Machine-learning estimates (not calculations):

compound & symmetry & functional & result \\
\hline
C$_{11}$H$_{21}$O$_2$As & R$\bar{3}$m & ML-r2SCAN+rVV10 & effective mass of a hole (m*$_h$) 9.3 m₀ \\
C$_9$H$_{13}$Cl$_2$CoPS$_2$ & P$\bar{1}$ & ML-r2SCAN+rVV10 & effective mass of a hole (m*$_h$) 19.9 m₀ \\
Tl2LaYS4 & P2/m & ML-r2SCAN+rVV10 & effective mass of a hole (m*$_h$) 0.41 m₀ \\
Ba$_2$K$_4$Fr$_2$O$_5$ & C2/m & ML-r2SCAN meta-GGA & effective mass of a hole (m*$_h$) 5.2 m₀ \\
BaMn$_2$P$_4$PbO$_{16}$ & P$\bar{1}$ & ML-r2SCAN+U & effective mass of a hole (m*$_h$) 7.1 m₀ \\
C$_{19}$H$_{12}$N$_2$O$_2$S & P2$_1$/c & ML-r2SCAN+rVV10 & effective mass of a hole (m*$_h$) 7.3 m₀ \\
AsH$_{24}$C$_{28}$NO$_8$F$_6$ & P$\bar{1}$ & ML-r2SCAN+rVV10 & effective mass of a hole (m*$_h$) 16.0 m₀ \\
SnZn$_2$Ge$_3$O$_9$ & Pnma & ML-r2SCAN+U & effective mass of a hole (m*$_h$) 5.4 m₀ \\
BiY$_3$Zr$_4$O$_{14}$ & R$\bar{3}$m & ML-r2SCAN meta-GGA & effective mass of a hole (m*$_h$) 1.60 m₀ \\
NbGaO$_4$ & C2/c & ML-r2SCAN meta-GGA & effective mass of a hole (m*$_h$) 2.70 m₀ \\
La$_{11}$AcH$_6$N$_{14}$ & C222$_1$ & ML-r2SCAN meta-GGA & effective mass of a hole (m*$_h$) 1.94 m₀ \\
Y$_2$Tl$_3$SbS$_6$ & C2/m & ML-r2SCAN+rVV10 & effective mass of a hole (m*$_h$) 0.49 m₀ \\
TlLaP2S6 & C2/c & ML-r2SCAN+rVV10 & effective mass of a hole (m*$_h$) 1.86 m₀ \\
Ta$_2$CsO$_5$F & Pna2$_1$ & ML-r2SCAN+rVV10 & effective mass of a hole (m*$_h$) 4.7 m₀ \\
GdSr2ScO5 & Ima2 & ML-r2SCAN meta-GGA & effective mass of a hole (m*$_h$) 1.48 m₀ \\
CuLaBaO$_3$ & Pnma & ML-HSE06 with spin-orbit coupling where it matters, averaged at 300 K, over all directions & ⟨m$_h$*⟩ (HSE06) 5.0 m₀ \\
Ti$_2$La$_2$GeO$_9$ & C2/m & ML-r2SCAN meta-GGA & effective mass of a hole (m*$_h$) 4.0 m₀ \\
Ag$_2$SrO$_2$ & I4$_1$/amd & ML-r2SCAN meta-GGA & effective mass of a hole (m*$_h$) 1.40 m₀ \\
Pa4V4O23 & P2/c & ML-r2SCAN+U & effective mass of a hole (m*$_h$) 7.3 m₀ \\
La$_6$Al$_5$Te$_3$Au$_3$S$_{15}$ & P2$_1$/m & ML-r2SCAN meta-GGA & effective mass of a hole (m*$_h$) 0.92 m₀ \\
Na3LiNp2Sc5AsS12 & P-1 & ML-HSE06 with spin–orbit coupling & effective mass of a hole (m*$_h$) 7.8 m₀ \\
BeAgCsF$_4$ & P2$_1$/m & ML-r2SCAN meta-GGA & effective mass of a hole (m*$_h$) 9.0 m₀ \\
PaRb$_2$K$_2$Se$_4$ & R$\bar{3}$m & ML-r2SCAN+rVV10 & effective mass of a hole (m*$_h$) 37 m₀ \\
BiLaSbO$_6$ & Cc & ML-r2SCAN+rVV10 & effective mass of a hole (m*$_h$) 7.0 m₀ \\
C$_9$H$_8$P$_3$Sn$_5$SB & P2$_1$/m & ML-r2SCAN+rVV10 & effective mass of a hole (m*$_h$) 0.97 m₀ \\
Mn$_2$USr$_4$GeO$_{12}$ & Cc & ML-r2SCAN+U & effective mass of a hole (m*$_h$) 1.22 m₀ \\
GaNi$_2$YCa$_2$O$_7$ & P$\bar{1}$ & ML-r2SCAN+U & effective mass of a hole (m*$_h$) 1.64 m₀ \\
InGeTe$_3$ & P$\bar{3}$1m & ML-r2SCAN meta-GGA & effective mass of a hole (m*$_h$) 0.57 m₀ \\
AgLuMgSe$_2$S & Cmcm & ML-r2SCAN+rVV10 & effective mass of a hole (m*$_h$) 0.71 m₀ \\
PtYSbO$_6$ & P312 & ML-r2SCAN meta-GGA & effective mass of a hole (m*$_h$) 3.3 m₀ \\
PrFrBr$_4$ & P4/nbm & ML-r2SCAN+rVV10, without spin-orbit coupling, averaged at 300 K, over all directions & direction-averaged hole mass 2.28 m₀ \\
Bi$_4$Mg$_5$Sr & P$\bar{3}$m1 & ML-r2SCAN+rVV10 & effective mass of a hole (m*$_h$) 0.277 m₀ \\